Values estimated by a neural network for real and hypothetical materials (not simulated directly):

1. Pb7Ga2Te2 (Imm2), Ga and Te on each other's sites, charge: 0: ML-DFT (r2SCAN) formation energy of a close antisite pair 0.49 eV